Surrogate-model predictions

When Pm-3m MgPd(110) on Fm-3m GeTe(110) is calculated with ML-estimated r²SCAN+rVV10 (remark: this method failed a lab check: work of separation), the work of separation is 1.26 J/m².